ML-DFT (r2SCAN) gives MnNi₃ [Pmmn] a ρ_0λ product of 9.4 ×10⁻¹⁶ Ω m².
ML-DFT (r2SCAN) gives AlCo₅Sc₁₂ [I4/mcm] a ρ_0λ product of 38.6 ×10⁻¹⁶ Ω m².
ML-DFT (r2SCAN) predicts that Cs₇O [P-6m2] has a ρ_0λ product of 64.1 ×10⁻¹⁶ Ω m².
ML-DFT (r2SCAN) predicts that Cr₄Ir₆NiPt₂Rh₃ [Ama2] has a ρ_0λ product of 9.6 ×10⁻¹⁶ Ω m².
ML-DFT (r2SCAN) gives Ba2La2Be4Zn8Au [P4/mbm] a ρ_0λ product of 20.4 ×10⁻¹⁶ Ω m².
ML-DFT (r2SCAN) gives CoCu₂La₂ [C2/m] a ρ_0λ product of 28.2 ×10⁻¹⁶ Ω m².
ML-DFT (r2SCAN) predicts that SmCoSbO [P4/nmm] has a ρ_0λ product of 27.0 ×10⁻¹⁶ Ω m².
ML-r2SCAN+U gives AlV6Mo2F28 [Cmmm] a ρ_0λ product of 162 ×10⁻¹⁶ Ω m².
ML-DFT (r2SCAN) gives Rh₁₅RuSi₂Y [P4/nmm] a ρ_0λ product of 10.7 ×10⁻¹⁶ Ω m².
ML-DFT (r2SCAN) predicts that Mg₃Ni₂Y [Pmc2₁] has a ρ_0λ product of 16.5 ×10⁻¹⁶ Ω m².
ML-DFT (r2SCAN) predicts that V5Mn [P4/mmm] has a ρ_0λ product of 6.8 ×10⁻¹⁶ Ω m².
ML-DFT (r2SCAN) predicts that Nb2Zn5Al [P4/mmm] has a ρ_0λ product of 17.4 ×10⁻¹⁶ Ω m².